Values estimated by a neural network for real and hypothetical materials (not first-principles results)

Task: estimate the ML-r²SCAN result for the (120) surface plane of Be2YPN4 (Pmn2_1, #31).
Answer: surface energy σ 1.43 J m-2

Q: What does ML-r²SCAN give for La and Tl on each other's sites in LaMg4TlIn (P42/mnm) (charge: 0)?
A: The formation energy of a close antisite pair is 1.94 eV.